Estimates from a network trained on simulations for materials that may not exist:

Within ML-HSE06, Ba2Sc2Se5 in No. 63 is found to have a high-frequency dielectric constant of 6.44. Within ML-r2SCAN, CuGdInMo in No. 194 is found to have a plasma energy ħω_p of 3.41 eV. Within ML-r2SCAN, Y2TiSi2 in P4/mbm is found to have an estimated bandgap energy of 0.00 eV. The point defect O_i in CaO5Ti2 in No. 55 (growth conditions giving the lowest defect formation energy) was studied in ML-r2SCAN with HSE06 band edges (remark: further charges may be stable), where its formation energy (EF = Eg/2) equals 2.21 eV. a-Lu17Sn15.9Ge3.3O63.8 was studied in ML-r2SCAN+rVV10 (remark: a learned potential made the glass), where its modulus of elasticity in tension equals 118 GPa. a-Si17.2Y14.6Al4.8O63.4 was studied in an ML model of a learned potential, where its ρ equals 3.60 g/cm3. Within ML-HSE06+D3, As4CdFe4In2Se6 in No. 2 is found to have an estimated bandgap energy of 1.09 eV. Within ML-r2SCAN, crystalline HfTiC2 on amorphous HfO2 with 2 O/nm² between them (remark: a learned potential made the glass; this method failed a lab check) is found to have an effective work function of 3.82 eV. bilayer VPd2S2 was studied in ML-r2SCAN+rVV10 (remark: this method failed a lab check), where its work of separation equals 0.445 J m-2. Within ML-r2SCAN, SbSe in No. 65 is found to have a B0 of 42.4 GPa. Within ML-r2SCAN, crystalline HfWC2 on amorphous ZrO2 (remark: a learned potential made the glass) is found to have a rigid work of separation of 2.20 J m-2. Within ML-r2SCAN+rVV10, amorphous Ti51Si43Zr6 oxynitride with 20% N (remark: a learned potential made the glass) is found to have an energy of formation from the elements of -2.76 eV atom⁻¹.